Within ML-DD-r2SCANH with spin-orbit coupling, triclinic Er₂CuTe₂Pb₁₂S₂O₃₁ in P1 (remark: 4f levels left out) is found to have an offset of the lowest direct gap above the band gap computed with DD-r²SCANH of 0.109 eV.
the ZnS/AlSb heterojunction on a (001) GaSb substrate was studied in ML-HSE06 + spin-orbit coupling, where its estimated band gap Eg of ZnS equals 0.97 eV.
Within ML-r2SCAN+rVV10, Li(110) on NiSi(011) (MnP structure) is found to have an interface spacing of 1.41 Å.
tetragonal LiI₃As₂S₂ in P4̄m2 was studied in ML-r2SCAN+rVV10 shifted to the HSE06 gap, where its lowest photon energy with direct absorption coefficient α_dir ≥ 10 μm⁻¹ equals 1.99 eV.
the PtCoO₂ (011̄2)/RuP₂ (010) interface was studied in ML-r2SCAN+rVV10 with HSE06 band edges (remark: this method failed a lab check), where its hole Schottky barrier equals 1.12 eV.
tetragonal tin lead chloride (Sn₄PbCl₁₀) in I4/m was studied in ML-r2SCAN+rVV10, where its energy offset between the first and second valence bands equals 0.003 eV.
tetragonal La-Ni-Zn-Ga compound La₂Ni₃ZnGa₄ in P4̄m2 was studied in ML-DFT-r2SCAN, where its imaginary dielectric function ε2 (interband only) at 0.5 eV equals 88.
cubic Ti-V-Hf compound TiV₄Hf in F4̄3m was studied in ML-DFT-r2SCAN, where its transverse speed of sound equals 1.53 km s⁻¹.
cubic zinc manganese cobalt oxide (ZnMnCo₄O₈) in F4̄3m (T = 300 K) was studied in ML-r2SCAN+U, where its off-diagonal contribution to lattice thermal conductivity in percent equals 1.1.
rhombohedral lead tungsten oxide (Pb₃W₂O₉) in R3̄m was studied in ML-DD-r2SCANH with spin-orbit coupling, where its offset of the lowest direct gap above the band gap computed with DD-r²SCANH equals 0.076 eV.
Within ML-DFT-r2SCAN, tetragonal Sr-Mg-Pd-Au compound SrMg₂PdAu in I4mm is found to have an imaginary dielectric function ε2 (interband only) at 5 eV of 3.14.
Within ML-DFT-r2SCAN, tetragonal Au-Pd-Al-In compound Au₂Pd₄AlIn₃ in P4̄m2 is found to have a plasmonic quality factor −ε1/ε2 at 633 nm of 1.06.
Within ML-DFT-r2SCAN, monoclinic Sc-Ni-Co compound Sc₅Ni₂Co₅ in C2/m is found to have an imaginary dielectric function ε2 (interband only) at 3 eV of 15.5.
Within ML-DFT-r2SCAN, tetragonal La-Au-Ga compound La₅AuGa₁₉ in I4mm is found to have a transverse speed of sound of 2.06 km s⁻¹.
hexagonal tantalum zinc oxide (Ta₉Zn₄O₃) in P6₃/mmc was studied in ML-DFT-r2SCAN, where its atomization energy per atom equals 6.23 eV atom⁻¹.
Y2B8O15 in P-1 was studied in ML-DFT-r2SCAN, where its estimated smallest direct band-gap energy Eg,dir equals 6.26 eV.
monoclinic potassium barium uranium telluride (K₂BaUTe₄) in P2/m was studied in ML-r2SCAN+rVV10, where its conduction-band density-of-states effective mass equals 4.3 m_0.
Within ML-DFT-r2SCAN, orthorhombic platinum copper silicide (Pt₅Cu₂Si) in Pbam is found to have an imaginary dielectric function ε2 (interband only) at 5 eV of 6.18.
orthorhombic chromium iron silicide (Cr₂FeSi₂) in Immm was studied in ML-DFT-r2SCAN, where its visible light transmittance of a 10 nm film equals 20.8 %.
trigonal Ca-Sc-Mg compound CaSc₄Mg in P3̄m1 was studied in ML-DFT-r2SCAN, where its imaginary dielectric function ε2 (interband only) at 5 eV equals 3.80.
triclinic C₂₀H₁₈F₈I₂Zr₄O₂ in P1̄ was studied in ML-r2SCAN+rVV10, where its ΔHf (incl. SOC) equals -0.89 eV atom⁻¹.
hexagonal Cr-Ta-Ru compound CrTaRu₂ in P6₃/m was studied in ML-DFT-r2SCAN, where its Poisson's ratio equals 0.317.
Within ML-DFT-r2SCAN, orthorhombic HoAl₃Cu₃Bi₃Pd₁₉ in Pnma is found to have a 550 nm reflectance of 59.3 %.
Within ML-DFT-r2SCAN, tetragonal strontium nickel iridium germanide (SrNiIrGe₂) in P4̄m2 is found to have a stiffness matrix element C66 of 45.9 GPa.